Estimates for ideal, clean interfaces

* Ti3O(10-10)/Ta2C(0001): ML-r2SCAN+rVV10 work of separation per unit area 4.22 J m⁻²
* Fe(110) coating on polar orthorhombic hafnia-type ZrO2(100): ML-r2SCAN+rVV10 (remark: this method failed a lab check: a work of adhesion's change between two substrates) interface separation energy 1.85 J m⁻²
* Zn(0001)/Ti6O(10-10): ML-r2SCAN+rVV10 work of separation per unit area 3.26 J m⁻²
* Pt3Sn(111) coating on V2C(110): ML-r2SCAN+rVV10 (remark: this method has passed no lab check, and failed one on pairs that react) interface separation energy 3.96 J m⁻²